Estimates from a network trained on simulations for real and hypothetical materials (not simulated directly)

At the ML-r²SCAN level, the (112̄2) facet of yttrium nickel germanide (Y₅NiGe₃) (P6₃/mcm, #193) shows a work function of 3.34 eV.
According to ML-r2SCAN+rVV10, the Mo-ended Mo₃Si (001)–TiAl (101) interface (remark: this method failed a lab check) has a work of separation of 3.80 J/m².
According to ML-r2SCAN+rVV10, AgC₄PH₃I (P1̄, #2) has a predicted band gap of 2.13 eV.
At the ML-r²SCAN level, the (001) surface of Sr3In2P4 (Pnna) shows an ionization energy of 3.66 eV.
At the ML-HSE level, SrHo2Te4 (Pnma) (remark: 4f levels left out) shows a predicted band gap of 1.39 eV.
According to ML-r²SCAN, the (110) surface of Ag2Zn3O4 (Pna21) (from the bulk band edges) has an ionization energy of 5.64 eV.
At the ML model of a learned potential level, amorphous As₅₅Ge₁₁S₃Se₃₁ shows a density of 4.31 g/cm³.
According to ML-r²SCAN, HfScIn2Ga4 (Cmm2) has a bulk modulus of 85 GPa.
At the ML-r²SCAN level, the (010) surface of NdZnAu2 (Cmmm) shows a surface energy of 1.01 J/m2.
At the ML-HSE level, the (102̄) facet of Ca₃Si₂P₄ (P2₁/c, #14) (from the bulk band edges) shows an ionization energy of 4.44 eV.
At the ML-r2SCAN with HSE06's shift level, amorphous Se₃₀Si₅₁Te₁₉ (remark: a learned potential made the glass; this method failed a lab check) shows a predicted Tauc gap of 1.57 eV.
At the ML-r2SCAN+rVV10 level, Pt(001) on LaAlO3(10−14) (rhombohedral perovskite structure) (remark: this method failed a lab check) shows a work of separation of 1.52 J/m².
According to ML-r2SCAN on a learned potential's paths, O migration by the vacancy mechanism in C7H11N3O3 (P-1) (charge: -2, path: the easiest) has a migration barrier of 1.01 eV.
At the ML-r²SCAN level, a largely disordered LuTi gate on a-ZrO₂, with 2 interfacial O atoms per nm² (remark: a learned potential made the glass) shows a unrelaxed work of separation of 5.12 J/m².
At the ML-HSE level, the (015) facet of GaCo₂As₃O₁₂ (Pnc2, #30) (from the bulk band edges) shows an ionization energy of 9.00 eV.
According to ML-r²SCAN, the (101) surface of HfScCu (P4/nmm) has a work function of 3.54 eV.
According to ML-r2SCAN+U, KBr₂FeV₂O₈ (P3̄, #147) has a formation energy of -1.65 eV/atom.
At the ML-GW (G₀W₀@r2SCAN) level, RuTeO₅ (P4/n, #85) shows a predicted band gap of 1.41 eV.
According to ML-HSE, strontium on the silver site in Ag₂CdSiTeSe₃ (Cm, #8) (remark: further charges may be stable) has a transition level above valence band (+1/0) of 1.17 eV.
At the ML-r²SCAN level, an AgAu gate on a-HfSiO₄ (remark: a learned potential made the glass; this method failed a lab check) shows an effective work function of 4.49 eV.
At the ML-HSE level, a lithium-site vacancy in Li₈P₂Te (I4₁md, #109) (remark: further charges may be stable) shows a transition level above valence band (0/-1) of 0.16 eV.
According to ML-r²SCAN, Ca₅Sn₃ intermetallic (I4/mcm, #140) has a plasma frequency of 1.17 eV.
At the ML-DD-RSH-CAM level, S on Te's site in Cu2Al2TeS3 (C2) (remark: further charges may be stable) shows a transition level above valence band (+1/0) of 0.12 eV.
At the ML-HSE level, gallium bismuth phosphide (Ga₅BiP₄) (I4̄, #82) shows an electronic permittivity of 11.0.